Q: What does ML-r²SCAN+rVV10 give for bilayer BiTe2 (remark: this method failed a lab check)?
A: The work of separation is 0.355 J/m².

Task: estimate the ML-r²SCAN+rVV10 result for bilayer Sr2N (remark: this method failed a lab check).
Answer: work of separation 0.469 J/m²

Q: What does ML-r²SCAN+rVV10 give for 2L-SnCPH3Fe3 (remark: this method failed a lab check)?
A: The work of separation is 0.376 J/m².

Q: What does ML-r²SCAN+rVV10 give for 2L-NbSeTe (remark: this method failed a lab check)?
A: The work of separation is 0.395 J/m².

Q: What does ML-r²SCAN+rVV10 give for 2L-PbBi2Se4 (remark: this method failed a lab check)?
A: The work of separation is 0.294 J/m².

Task: estimate the ML-r²SCAN+rVV10 result for 2L-PdAsSe (remark: this method failed a lab check).
Answer: work of separation 0.461 J/m²

Task: estimate the ML-r²SCAN+rVV10 result for 2L-NaInBr4O12 (remark: this method failed a lab check).
Answer: work of separation 0.531 J/m²

Q: What does ML-r²SCAN+rVV10 give for 2L-LaAgZr2Se6 (remark: this method failed a lab check)?
A: The work of separation is 0.312 J/m².

Q: What does ML-r²SCAN+rVV10 give for 2L-BiTe2Se (remark: this method failed a lab check)?
A: The work of separation is 0.365 J/m².

Task: estimate the ML-r²SCAN+rVV10 result for 2L-NaB(OH)4 (remark: this method failed a lab check).
Answer: work of separation 0.563 J/m²

Q: What does ML-r²SCAN+rVV10 give for 2L-WSSe (remark: this method failed a lab check)?
A: The work of separation is 0.353 J/m².

Task: estimate the ML-r²SCAN+rVV10 result for 2L-CdBr2O4 (remark: this method failed a lab check).
Answer: work of separation 0.488 J/m²

Task: estimate the ML-r²SCAN+rVV10 result for 2L-NbO2 (remark: this method failed a lab check).
Answer: work of separation 0.411 J/m²

Q: What does ML-r²SCAN+rVV10 give for bilayer ZnSO3(H2O) (remark: this method failed a lab check)?
A: The work of separation is 0.365 J/m².

Q: What does ML-r²SCAN+rVV10 give for 2L-Cr3Se4 (remark: this method failed a lab check)?
A: The work of separation is 0.368 J/m².

Q: What does ML-r²SCAN+rVV10 give for 2L-Nb3SiTe6 (remark: this method failed a lab check)?
A: The work of separation is 0.360 J/m².

Task: estimate the ML-r²SCAN+rVV10 result for 2L-Nb2PdSe6 (remark: this method failed a lab check).
Answer: work of separation 0.355 J/m²

Q: What does ML-r²SCAN+rVV10 give for 2L-TeS3 (remark: this method failed a lab check)?
A: The work of separation is 0.272 J/m².

Q: What does ML-r²SCAN+rVV10 give for 2L-FePS3 (remark: this method failed a lab check)?
A: The work of separation is 0.269 J/m².

Task: estimate the ML-r²SCAN+rVV10 result for 2L-GeS2 (remark: this method failed a lab check).
Answer: work of separation 0.243 J/m²

Task: estimate the ML-r²SCAN+rVV10 result for 2L-MnFeTe4 (remark: this method failed a lab check).
Answer: work of separation 0.422 J/m²

Task: estimate the ML-r²SCAN+rVV10 result for bilayer SnPS3 (remark: this method failed a lab check).
Answer: work of separation 0.241 J/m²

Q: What does ML-r²SCAN+rVV10 give for 2L-MnSe2 (remark: this method failed a lab check)?
A: The work of separation is 0.316 J/m².

Q: What does ML-r²SCAN+rVV10 give for 2L-Ga2TeGe (remark: this method failed a lab check)?
A: The work of separation is 0.305 J/m².